Predictions of a model fitted to DFT for possibly hypothetical materials (not calculations).

KNaGa2Ti4O12 in P-1
functional: ML-r²SCAN+rVV10
hole mass: 8 m_e

LiO4Rb3Ti in No. 15
functional: ML-r2SCAN
hole mass: 12 m_e

a-LaHfON (38.2 at.% La, 6.2 at.% Hf, 27.2 at.% O and 28.3 at.% N)
functional: ML-r2SCAN
remark: a learned potential made the glass
zero-frequency dielectric constant: 28

amorphous magnesium lutetium zirconium oxide (Mg0.62Lu0.2Zr0.18O1.28)
functional: ML-r²SCAN+rVV10
remark: a learned potential made the glass
Young's modulus: 126 GPa